Task: estimate the ML-r²SCAN shifted to the HSE06 gap result for Ca2MgCrO6 (P21/c).
Answer: maximum theoretical PV efficiency for a 0.5-micrometer-thick absorber (direct absorption only) 23.8 %

Q: What does ML-r²SCAN shifted to the HSE06 gap+SOC give for Na5MgSiSbSe7 (I41/a)?
A: The maximum theoretical PV efficiency for a 0.5-micrometer-thick absorber (direct absorption only) is 14.4 %.

Q: What does ML-r²SCAN shifted to the HSE06 gap give for CsZnSn2F11 (C2/m)?
A: The maximum theoretical PV efficiency for a 0.5-micrometer-thick absorber (direct absorption only) is 0.0 %.

Q: What does ML-r²SCAN+rVV10 shifted to the HSE06 gap give for V2P4S12O3 (I212121)?
A: The maximum theoretical PV efficiency for a 0.5-micrometer-thick absorber (direct absorption only) is 18.4 %.

Task: estimate the ML-r²SCAN shifted to the HSE06 gap result for microcline (KAlSi3O8).
Answer: maximum theoretical PV efficiency for a 0.5-micrometer-thick absorber (direct absorption only) 0.0 %

Task: estimate the ML-r²SCAN+U shifted to the HSE06 gap result for Ba2DyMoO6 (P21/c).
Answer: maximum theoretical PV efficiency for a 0.5-micrometer-thick absorber (direct absorption only) 15.9 %

Task: estimate the ML-r²SCAN+rVV10 shifted to the HSE06 gap result for K3AlCe2S6 (C2/m).
Answer: maximum theoretical PV efficiency for a 0.5-micrometer-thick absorber (direct absorption only) 3.6 %

Q: What does ML-r²SCAN+U shifted to the HSE06 gap give for PbCu2(SeO3)4 (P1)?
A: The maximum theoretical PV efficiency for a 0.5-micrometer-thick absorber (direct absorption only) is 0.5 %.

Task: estimate the ML-r²SCAN+rVV10 shifted to the HSE06 gap result for AgSbPdSe3 (P212121).
Answer: maximum theoretical PV efficiency for a 0.5-micrometer-thick absorber (direct absorption only) 28.7 %

Task: estimate the ML-r²SCAN+rVV10 shifted to the HSE06 gap result for C6H8La2O4 (P-1).
Answer: maximum theoretical PV efficiency for a 0.5-micrometer-thick absorber (direct absorption only) 0.0 %

Q: What does ML-r²SCAN+U shifted to the HSE06 gap give for Fr2MoBr6 (Fm-3m)?
A: The maximum theoretical PV efficiency for a 0.5-micrometer-thick absorber (direct absorption only) is 22.3 %.

Q: What does ML-r²SCAN shifted to the HSE06 gap give for antimony trioxide (R-3c)?
A: The maximum theoretical PV efficiency for a 0.5-micrometer-thick absorber (direct absorption only) is 0.4 %.